Zn5SeO4 (I-4m2) / ML-DD-RSH-CAM with spin-orbit coupling / predicted E_g 2.74 eV
LaY3Ga10Cu2Ag12 (Amm2) / ML-HSE06 / predicted E_g 0.00 eV
Sr2P6O17 (P21) / ML-HSE06 / predicted E_g 7.48 eV
CsBaVS4 (cesium barium vanadium sulfide) (Pnma) / an ML model of an optimally tuned hybrid with spin-orbit coupling / predicted E_g 3.13 eV